Estimated by a model fitted to DFT

With ML-estimated HSE06, we obtain for the complex formed by a substitutional arsenic impurity at the aluminum site and a substitutional lithium impurity at the aluminum site (AsAl–LiAl) in w-aluminium nitride (remark: shallow levels aren't counted) a transition level above valence band (+1/0) of 0.92 eV.
Calculations on Na on Hf's site next to Sn on Hf's site in monoclinic HfO2 (P21/c) with ML-HSE06 (remark: shallow levels aren't counted) yield a transition level above valence band (-3/-5) of 5.11 eV.
Calculations on the complex formed by a substitutional carbon impurity at the oxygen site and a substitutional iron impurity at the aluminum site (CO–FeAl) in sapphire (aluminum(III) oxide) with ML-HSE06 (remark: shallow levels aren't counted) yield a transition level above valence band (+5/+3) of 1.23 eV.
With ML-predicted HSE06, we obtain for the complex formed by a substitutional carbon impurity at the sulfur site and a substitutional magnesium impurity at the molybdenum site (CS–MgMo) in 2H-moly disulfide (remark: shallow levels aren't counted) a transition level above valence band (-2/-3) of 1.31 eV.
With ML-estimated HSE06, we obtain for the complex formed by interstitial chromium and interstitial nitrogen (Cr(i)–N(i)) in 4H-carborundum (remark: shallow levels aren't counted) a transition level above valence band (+1/0) of 1.98 eV.
Calculations on the complex formed by a substitutional gallium impurity at the oxygen site and a substitutional titanium impurity at the zirconium site (GaO–TiZr) in baddeleyite (zirconium(IV) oxide) with ML-predicted HSE06 (remark: shallow levels aren't counted) yield a transition level above valence band (-1/-2) of 4.1 eV.
With surrogate HSE06, we obtain for B on Si's site next to Sr on Si's site in α-quartz SiO2 (P3221) (remark: shallow levels aren't counted) a transition level above valence band (-2/-3) of 5.01 eV.
With estimated HSE06, we obtain for the complex formed by a substitutional niobium impurity at the magnesium site and a vacant magnesium site (NbMg–VMg) in rock salt magnesium monoxide (remark: shallow levels aren't counted) a transition level above valence band (0/-1) of 4.55 eV.
Calculations on the complex formed by a substitutional sodium impurity at the silicon site and a vacant silicon site (NaSi–VSi) in β-trisilicon tetranitride with ML-predicted HSE06 (remark: shallow levels aren't counted) yield a transition level above valence band (-3/-4) of 3.34 eV.
With estimated HSE06, we obtain for the complex formed by a substitutional sodium impurity at the boron site and interstitial fluorine (Na(B)–F(i)) in h-boron nitride (remark: shallow levels aren't counted) a transition level above valence band (0/-1) of 1.5 eV.
With ML-HSE06, we obtain for Ga on C's site next to interstitial N in C (Fd-3m) (remark: shallow levels aren't counted) a transition level above valence band (0/-1) of 3.21 eV.
With ML-estimated HSE06, we obtain for Zr on Sc's site next to interstitial N in cubic Sc2O3 (Ia-3) (remark: shallow levels aren't counted) a transition level above valence band (-1/-2) of 4.19 eV.